Surrogate-model predictions

According to ML-estimated HSE06 hybrid DFT, a fluorine-for-oxygen substitution next to a niobium-for-hafnium substitution in polar orthorhombic hafnia (Pca2_1) (remark: shallow levels aren't counted) has a transition level (3−/4−) above E_v of 5.74 eV.